Estimates only: a machine-learned model predicted what each named method would give, and no value below is a calculation or measurement. Some random noise has been added.

In this work, the binding energy of the complex (neutral defects, > 0 is attractive) for In on Ga's site next to Re on Ga's site in zinc-blende GaAs (F-43m) at the ML-predicted HSE06 level is 0.1 eV.
For vanadium at an interstitial site complexed with Ti incorporated on the Ga sublattice in beta-Ga₂O₃ (No. 12), we find the ML-predicted HSE06 pair binding energy for neutral pair from neutral constituents (positive means attraction) to be 0.5 eV.
ML-predicted HSE06 predicts the association energy (neutral defects, energy released on pairing) for a vacancy of W next to vanadium on W's site in 2H-WSe2 (P63/mmc) to be -0.2 eV.
For a system consisting of Ta on Zn's site next to interstitial Ti in ZnTe (F-43m), the ML-predicted HSE06 pairing energy (neutral defects, isolated defects minus complex) is 1.3 eV.
Within the ML-predicted HSE06 approximation, the Eb for neutral pair from neutral constituents (isolated defects minus complex) for a pair made of substitutional Sc on the Hf site and substitutional Na on the Hf site in ferroelectric orthorhombic HfO₂ takes the value -0.3 eV.
In the ML-predicted HSE06 description of the Cl_{P}–Co_{i} complex in zinc-blende GaP, the E_bind (positive means attraction) for neutral defects is 0.1 eV.
The E_bind for neutral pair from neutral constituents (isolated defects minus complex) that ML-predicted HSE06 assigns to a pair made of interstitial Fe and a substitutional Ta impurity at the Zr site in baddeleyite (ZrO₂) is 0.8 eV.
What does ML-predicted HSE06 give for the complex binding energy (positive = bound) for neutral pair from neutral constituents of a defect pair of Ti replacing Ga and Zr in an interstitial position in CuAu-type InGaAs2 (chemically ordered alloy)? about 0.5 eV.
Here the binding energy (positive if they attract) (between neutral defects) for the O-Hf pair (O_As–Hf_i) in zinc-blende BAs is given by ML-predicted HSE06 as 3.4 eV.
Entry for copper incorporated on the boron sublattice paired with oxygen incorporated on the nitrogen sublattice in h-BN (P6_3/mmc, no. 194): ML-predicted HSE06 binding energy (positive if they attract) (between neutral defects) = about 5.53 eV.
Using ML-predicted HSE06, we find that the binding energy (positive if they attract) (between neutral defects) for a substitutional F impurity at the N site adjacent to a substitutional Au impurity at the B site in hexagonal boron nitride is about 7.5 eV.
Within ML-predicted HSE06, the E_bind for neutral defects (isolated defects minus complex) for a vacancy–Bi defect pair (v_B–Bi_B) in cubic BAs (No. 216) comes to about 2.3 eV.
Entry for the complex formed by interstitial nickel and interstitial chlorine in B1 MgO: ML-predicted HSE06 binding energy Eb for neutral pair from neutral constituents (positive means attraction) = 5.4 eV.
Here the binding energy (positive if they attract) (between neutral defects) for the Ta_Ga-H_i complex in 3C-gallium phosphide is given by ML-predicted HSE06 as about 1.76 eV.
Entry for Bi on O's site next to Cr on Cu's site in Cu2O (Pn-3m): ML-predicted HSE06 pair binding energy (neutral pair from neutral constituents, energy cost of separating the pair) = about 1.2 eV.
ML-predicted HSE06 puts the binding energy (energy released when two neutral defects form a neutral pair) for the Cr-on-W substitution directly beside an extra Co atom on the monolayer in 1L-WSe₂ at 2.3 eV.
